# Values estimated by a neural network for possibly hypothetical materials

Calculations on a film of Ni(111) on SrF2(110) with ML-r²SCAN+rVV10 with HSE06 band edges yield a ΦBn of 3.96 eV. With ML-r²SCAN+rVV10 with HSE06 band edges, we obtain for a film of Sb(0001) on LiYF4(101) a ΦBn of 4.47 eV. With ML-r²SCAN+rVV10 with HSE06 band edges, we obtain for a film of Ir(001) on BaO(001) a ΦBn of 1.61 eV. Calculations on a film of V(110) on LaAlO3(10−14) with ML-r²SCAN+rVV10 with HSE06 band edges yield a ΦBn of 1.05 eV. Calculations on Ni(001) on CeO2(110) (fluorite structure) with ML-r²SCAN+rVV10 with HSE06 band edges yield a ΦBn of 0.87 eV. With ML-r²SCAN+rVV10 with HSE06 band edges, we obtain for a film of Al(001) on LaGaO3(120) a ΦBn of 1.66 eV. With ML-r²SCAN+rVV10 with HSE06 band edges, we obtain for a film of Ni(111) on 4H-type SiC(11−20) a ΦBn of 1.60 eV. Calculations on a film of CuPd(110) on diamond-type C(111) with ML-r²SCAN+rVV10 with HSE06 band edges yield a ΦBn of 3.86 eV. With ML-r²SCAN+rVV10 with HSE06 band edges, we obtain for a film of Re(0001) on HfGeO4(001) a ΦBn of 2.11 eV. With ML-r²SCAN+rVV10 with HSE06 band edges, we obtain for a film of Cd(0001) on KBr(110) a ΦBn of 2.27 eV. With ML-r²SCAN+rVV10 with HSE06 band edges, we obtain for AgMg(110) on Y2Si2O7(111) (thortveitite structure) a ΦBn of 1.80 eV. Calculations on a film of Pd(111) on CdF2(111) with ML-r²SCAN+rVV10 with HSE06 band edges yield a ΦBn of 1.06 eV. Calculations on a film of TiN(001) on BaF2(110) with ML-r²SCAN+rVV10 with HSE06 band edges yield a ΦBn of 1.92 eV. Calculations on a film of Ni(001) on AlN(10−10) with ML-r²SCAN+rVV10 with HSE06 band edges yield a ΦBn of 3.22 eV. With ML-r²SCAN+rVV10 with HSE06 band edges, we obtain for a film of Pt(001) on BaO-terminated BaTiO3(001) a ΦBn of 1.92 eV. Calculations on a film of K(110) on Al2SiO5(101) with ML-r²SCAN+rVV10 with HSE06 band edges yield a ΦBn of 1.44 eV.